P-AuBr (001) on hexagonal ZnO (11-20) by ML-r²SCAN+rVV10 => shortest film–substrate distance 2.9 Å
tetragonal CuVSi [P4/nmm] by ML-r²SCAN => optical reflectivity R at 633 nm 54 %